formula & symmetry & method & result \\
\hline
ZrGaAl & Pnma & ML-r2SCAN & enthalpy of formation -0.6 eV/atom \\
PtHf3Rh2 & P63/mmc & ML-r2SCAN & rigidity modulus 41 GPa \\